Surrogate-model predictions

* rhombohedral Ga2O3 (01-12) deposited on CrSBr (001): ML-r2SCAN+rVV10 work of separation 0.33 J m-2
* HgIn (10-14) deposited on Co2Si (100): ML-r2SCAN+rVV10 work of separation 2.63 J m-2
* ScGe2 (021) deposited on BaZrO3 (110): ML-r2SCAN+rVV10 (remark: this method failed a lab check: work of separation) work of separation 1.15 J m-2
* K3P (10-10) deposited on FeP2 (010): ML-r2SCAN+rVV10 work of separation 0.7 J m-2
* I4/mcm CuAl2(110) on Cmc21 Mg2PN3(100): ML-r2SCAN+rVV10 (remark: this method failed a lab check: work of separation) work of separation 1.7 J m-2
* AlB2 (0001) deposited on Ir2P (111): ML-r2SCAN+rVV10 work of separation 4.22 J m-2
* P42/n Hf3Ge(100) on P4/nmm HfSiS(001): ML-r2SCAN+rVV10 work of separation 1.81 J m-2
* Cu3Sn (100) deposited on SbI3 (10-11): ML-r2SCAN+rVV10 (remark: this method failed a lab check: work of separation) work of separation 0.74 J m-2
* Pt2Ge (10-11) deposited on HfC (100): ML-r2SCAN+rVV10 work of separation 2.95 J m-2
* Ag(001) on Ta2C(01−11) (anti-CdI2 structure): ML-r2SCAN+rVV10 (remark: this method has passed no lab check, and failed one on pairs that react) work of separation 2.58 J m-2
* NiSi2 (111) deposited on ZnF2 (100): ML-r2SCAN+rVV10 (remark: this method failed a lab check: work of separation) work of separation 0.92 J m-2
* Mo3Ge (100) deposited on PbSe (100): ML-r2SCAN+rVV10 (remark: this method failed a lab check: work of separation) work of separation 1.88 J m-2
* TaAs2 (10-1) deposited on Ir2P (111): ML-r2SCAN+rVV10 work of separation 2.27 J m-2
* Ca4As2O (001) deposited on KH (100): ML-r2SCAN+rVV10 work of separation 0.47 J m-2
* Sr2NBr (0001) deposited on Sb2TeSe2 (0001): ML-r2SCAN+rVV10 work of separation 0.21 J m-2
* Pm-3m TiIr3(100) on Pm-3m TbZn(100): ML-r2SCAN+rVV10 work of separation 4.77 J m-2
* CuAlTe2 (001) deposited on ZnGa2O4 (100): ML-r2SCAN+rVV10 work of separation 2.36 J m-2
* TiW (100) [bcc (100)] deposited on FeSn (0001): ML-r2SCAN+rVV10 work of separation 3.91 J m-2
* NdGa2 (10-11) deposited on LaInO3 (100): ML-r2SCAN+rVV10 (remark: this method failed a lab check: work of separation) work of separation 1.88 J m-2
* W5Si3 (110) deposited on Sn2S3 (001): ML-r2SCAN+rVV10 (remark: this method failed a lab check: work of separation) work of separation 2.29 J m-2
* La2O2Te (102) deposited on ZnSb (100): ML-r2SCAN+rVV10 work of separation 0.37 J m-2
* CdTe (110) deposited on CaCN2 (01-12): ML-r2SCAN+rVV10 work of separation 0.32 J m-2
* FeSi-type CoSi (001) covered by Sc (0001): ML-r2SCAN+rVV10 (remark: this method has passed no lab check, and failed one on pairs that react) work of separation 3.93 J m-2
* Fm-3m Co2MnGa(100) on R-3m Ca2AsI(10-14): ML-r2SCAN+rVV10 (remark: this method failed a lab check: work of separation) work of separation 1.5 J m-2
* Co2Si (100) deposited on monoclinic HfZrO4 (001) [ferroelectric hafnia (100)]: ML-r2SCAN+rVV10 (remark: this method failed a lab check: work of separation) work of separation 2.12 J m-2
* CaF2 (111) deposited on MgV2O6 (001): ML-r2SCAN+rVV10 work of separation 0.54 J m-2
* Al (111) deposited on Pd2Ge (11-21): ML-r2SCAN+rVV10 work of separation 2.64 J m-2
* MgSiN2 (010) deposited on Ba2OTe (001): ML-r2SCAN+rVV10 work of separation 0.79 J m-2
* rock salt-type CaO (110) covered by Al (111): ML-r2SCAN+rVV10 (remark: this method failed a lab check: a work of adhesion's change between two substrates) work of separation 1.73 J m-2
* PmPo (100) deposited on LiF (100): ML-r2SCAN+rVV10 (remark: this method failed a lab check: work of separation) work of separation 0.27 J m-2
* PbBrF (001) deposited on Si (110): ML-r2SCAN+rVV10 work of separation 0.38 J m-2
* Mg (0001) deposited on ThGe (100): ML-r2SCAN+rVV10 work of separation 1.35 J m-2